monoclinic iron chromium sulfide (space group #12), calculated at 300 K by ML-r2SCAN => lattice thermal conductivity including grain-boundary scattering (100 nm grains) 3.54 W/m-K
monoclinic MgIn2F8 (space group #12), calculated at 300 K by ML-r2SCAN => lattice thermal conductivity including grain-boundary scattering (100 nm grains) 3.37 W/m-K
monoclinic K2LiAlF6 (space group #14), calculated at 300 K by ML-r2SCAN => lattice thermal conductivity including grain-boundary scattering (100 nm grains) 1.40 W/m-K
orthorhombic K2Zn2ZrS5 (space group #36), calculated at 300 K by ML-r2SCAN => lattice thermal conductivity including grain-boundary scattering (100 nm grains) 1.03 W/m-K